Estimates, from a fitted model

# ML-estimated electrical resistivity [microhm-centimetres]; ML-estimated characteristic Debye temperature [K]; ML-estimated enthalpy of formation ΔH_f [eV/atom]; ML-estimated highest Γ-point phonon frequency [THz]; ML-estimated atomic volume [Å^3]
NaAs2Rh2 63 245 -0.57 8.9 18.01
hexagonal Zr5Sb3Cd (P63/mcm) 125 289 -0.82 7.9 21.7
titanium germanide TiGe 98 473 -0.68 10 16.14
intermetallic ErAu5 19.8 182 -0.43 5.6 18.69
intermetallic ErMg4Tl4 34.3 177 -0.19 6.3 24.1
tetragonal LaSiNi3 (P4mm) 70 303 -0.58 10 15.65
intermetallic Fe3Pt5 15.5 298 -0.24 6.8 14.15
intermetallic NdVPt 181 196 -0.68 6.8 19.91
titanium aluminum carbide Ti4AlC3 34.1 809 -0.89 21 12.12
intermetallic Eu0.6Ca0.4InPd 25.2 197 -0.75 5.9 23.4
intermetallic Sr3Ni 60 152 -0.05 4.4 40.3
Ni2DyP2C 82 414 -0.77 21 13.12
GdBPt3 38.1 265 -0.87 15 15.52
palladium telluride Pd17Te15 51 210 -0.42 5.1 21.1
SmGeSn 55 256 -0.72 6.1 24.1
Lu2Co3Si5 101 445 -0.71 13 14.40
CaSiPt3 41.6 239 -0.92 11 17.19
Ge5Zr2 48.3 414 -0.61 7.8 17.90
holmium hafnium sulfide HoHf2S4 107 294 -1.91 11 19.82
TmGe0.05Hg0.95 49.0 184 -0.60 3.4 23.8